Neural-network predictions:

Q: What does ML-HSE give for Ba24MnZr5O36 in P-3?
A: The predicted energy gap is 3.65 eV.